Surrogate-model predictions

- monoclinic zirconium oxide (P2_1/c), Ca_Zr–P_O pair: estimated DFT-HSE06 (remark: shallow levels aren't counted) transition level ε(1-/0) measured down from the CBM 2.17 eV
- Si2N2O (Cmc21), Ca on Si's site next to Na on Si's site: ML-DFT-HSE06 (remark: shallow levels aren't counted) transition level ε(3-/2-) measured down from the CBM 3.49 eV
- monoclinic HfO2 (P21/c), Lu on Hf's site next to interstitial Cr: surrogate DFT-HSE06 (remark: shallow levels aren't counted) transition level ε(2+/3+) measured down from the CBM 4.37 eV
- CuAu-type In0.5Ga0.5As, K_Ga–V_Ga pair, compositionally ordered alloy: ML-estimated DFT-HSE06 (remark: shallow levels aren't counted) transition level ε(1-/0) measured down from the CBM 0.52 eV
- 2H-tungsten diselenide, B_W–Si_W pair: ML-predicted DFT-HSE06 (remark: shallow levels aren't counted) transition level ε(3-/2-) measured down from the CBM 0.42 eV
- ordered Hf0.5Zr0.5O2 (Pc), Fe_Hf–Y_Hf pair, compositionally ordered alloy: ML-estimated DFT-HSE06 (remark: shallow levels aren't counted) transition level ε(4-/3-) measured down from the CBM 0.13 eV
- rhombohedral perovskite lanthanum aluminum oxide, B_La–Sb_Al pair: surrogate DFT-HSE06 (remark: shallow levels aren't counted) transition level ε(3-/2-) measured down from the CBM 0.16 eV
- theta-aluminium oxide, Sr_Al–F_i pair: surrogate DFT-HSE06 (remark: shallow levels aren't counted) transition level ε(2-/1-) measured down from the CBM 4.3 eV
- Ge (germanium), Ga_Ge–Zn_Ge pair: estimated DFT-HSE06 (remark: shallow levels aren't counted) transition level ε(2-/1-) measured down from the CBM 0.48 eV
- Si (silicon), O_Si–Ni_i pair: surrogate DFT-HSE06 (remark: shallow levels aren't counted) transition level ε(1-/0) measured down from the CBM 0.16 eV